Machine-learning estimates, not calculations

A pair made of a Cl dopant on a C site and an O dopant on a C site (Cl_C–O_C) in 3C-silicon carbide (space group F-43m, cubic) was studied in estimated hybrid DFT (HSE06), where its binding energy (positive if they attract) (between neutral defects) equals 1.1 eV.